Predictions of a model fitted to DFT for possibly hypothetical materials (not calculations).

ML-r2SCAN with HSE06 band edges run on Si3H4Pb3N4O8 [Pc, monoclinic], H_N (remark: further charges may be stable) finished: (+1/0) defect level above the top of the valence band = 2.47 eV
ML-DD-RSH-CAM run on Mo2S4(P2S7) [Pnma, orthorhombic], Vac_S (remark: further charges may be stable) finished: (+1/0) defect level above the top of the valence band = 0.44 eV